Surrogate-model predictions for known or invented materials.

ML-r2SCAN run on Sn₄Cu₈Yb₃ [Fm3̄m] finished: reflectivity at 450 nm = 52.3 %